## Te-Ga-Ge glass (18 at.% Ga and 4 at.% Ge, balance Te)
ML-r²SCAN+rVV10 results
remark: a learned potential made the glass
ΔEf: -0.07 eV per atom

## (La0.63Al0.37)2O3 glass
ML-r²SCAN+rVV10 results
remark: a learned potential made the glass
ΔEf: -3.56 eV per atom

## Se-Te-Ge glass (31 at.% Te and 27 at.% Ge, balance Se)
ML-r²SCAN+rVV10 results
remark: a learned potential made the glass
ΔEf: -0.09 eV per atom

## Te-S-Ga glass (26 at.% S and 10 at.% Ga, balance Te)
ML-r²SCAN+rVV10 results
remark: a learned potential made the glass
ΔEf: -0.07 eV per atom

## tellurium niobium oxide glass (Te0.59Nb0.41O2.205)
ML-r²SCAN+rVV10 results
remark: a learned potential made the glass
ΔEf: -1.86 eV per atom

## Te-Si-Sb-P glass (18 at.% Si, 9 at.% Sb and 8 at.% P, balance Te)
ML-r²SCAN+rVV10 results
remark: a learned potential made the glass
ΔEf: 0.04 eV per atom

## amorphous Si67Sc33 oxide
ML-r²SCAN+rVV10 results
remark: a learned potential made the glass
ΔEf: -3.20 eV per atom

## amorphous Ti43Si34Hf23 oxynitride with 50% N
ML-r²SCAN+rVV10 results
remark: a learned potential made the glass
ΔEf: -2.31 eV per atom

## amorphous W87Zr13 oxynitride with 19% N
ML-r²SCAN+rVV10 results
remark: a learned potential made the glass
ΔEf: -2.14 eV per atom

## amorphous Zr53Hf29La18 oxide
ML-r²SCAN+rVV10 results
remark: a learned potential made the glass
ΔEf: -3.72 eV per atom

## Ge-In-Te-Se glass (25 at.% In, 22 at.% Te and 12 at.% Se, balance Ge)
ML-r²SCAN+rVV10 results
remark: a learned potential made the glass
ΔEf: -0.08 eV per atom

## Si30.5Zr5O51.6N12.9 glass
ML-r²SCAN+rVV10 results
remark: a learned potential made the glass
ΔEf: -2.59 eV per atom

## silicon aluminum boron zinc oxide glass (Si0.44Al0.27B0.23Zn0.06O1.69)
ML-r²SCAN+rVV10 results
remark: a learned potential made the glass
ΔEf: -2.85 eV per atom

## glassy Fe-B-Ti (35 at.% B and 25 at.% Ti, balance Fe)
ML-DFT (r2SCAN) results
remark: a learned potential made the glass
ΔEf: -0.22 eV per atom

## Ti-N-H glass (29 at.% N and 23 at.% H, balance Ti, 2.516 g/cc)
ML-r²SCAN+rVV10 results
remark: a learned potential made the glass
ΔEf: -1.09 eV per atom

## La20.4B19.5Al5.4O28.5N26.3 glass
ML-r²SCAN+rVV10 results
remark: a learned potential made the glass
ΔEf: -2.35 eV per atom